About these data: all values are estimated by a machine-learned model of the named method and are neither calculated nor measured. Some random noise has been added.

The ML-estimated HSE06 value of the pair stabilization energy (energy saved by combining two neutral defects into a neutral complex) for one Fe atom in an interstitial position and Cu at an interstitial site on neighbouring sites in zinc-blende GaAs is 0.7 eV.
ML-estimated HSE06 puts the binding energy (neutral pair relative to its separate neutral parts, positive if bound) for a defect pair in SiGe, ordered as zinc blende (the real alloy is random) with Mn substituting for Si next to substitutional Al on the Si site at 0.64 eV.
If you need the minimum segregation energy (interface minus semiconductor interior, at the most favourable site) for an interstitial Al atom at the boundary between Si(001) and a film of Pd2As (remark: an idealized interface), ML-estimated r2SCAN gives -2.5 eV.
With exchange and correlation described by ML-estimated HSE06, the binding energy (drop in energy from two distant neutral defects to one neutral pair) for the Cl-on-Te substitution and interstitial Fe side by side in CdTe (F-43m) is 0.6 eV.
In the case of a complex of Cu substituting for Si and the Cr_i defect at nearest-neighbour separation in SiGe, ordered as zinc blende (the real alloy is random) (remark: all defects neutral), the pair binding energy from ML-estimated HSE06 is 2.24 eV.
Evaluating the binding energy of the added interstitial for the vacancy-centred Te4V cluster in Si (Fd-3m) with one Na atom in an interstitial position attached (remark: all defects neutral) with ML-estimated HSE06 gives 0.4 eV.
The predicted segregation energy for substitutional B on the Ge site where Bi (arsenic type) meets Ge(111) (remark: an idealized interface), using ML-estimated r2SCAN, is 0.07 eV.
Based on ML-estimated r2SCAN, the relaxed work of separation (cost per unit area of detaching the film, with the impurity on the more favourable face) for the Mo(110)/TaN-ended ε-Fe2N-type Ta2N(10-11) stack with F at a dose of 7.8e14 cm^-2 between the layers (remark: not checked against measurements) is estimated at 0.84 J/m².
Within ML-estimated r2SCAN, the solute segregation energy (energy with the dopant at its preferred interface site less that with it in the semiconductor) for Ta at an interstitial site at the Si(111) face beneath a layer of VGe2 (CrSi2 type) (remark: an idealized interface) comes to -2.29 eV.
ML-estimated HSE06 pair binding energy for the nearest-neighbour configuration of a vacancy on the Se sublattice and the Bi-on-Se substitution in monolayer WSe2 (remark: all defects neutral): 1.00 eV.
Method: ML-estimated r2SCAN+rVV10; property: relaxed work of adhesion; structure: Mo(110) deposited over O at 0.42 monolayer coverage on bixbyite-type Y2O3(110) (remark: this method failed a lab check: a work of adhesion's change between two substrates); value: about 1.3 J/m2.
The ML-estimated HSE06 prediction for the binding energy (cost of moving the two defects far apart, all species neutral) of the B_i defect paired with Cu on the Mo sublattice at nearest-neighbour distance in bulk 2H-MoS2 is 3.4 eV.
In the case of interstitial Cr at the interface of Ge(111) with an overlayer of PdSi (MnP type) (remark: an idealized interface), the segregation energy per atom (most stable interface position minus a position inside the semiconductor) from ML-estimated r2SCAN is about -2.0 eV.
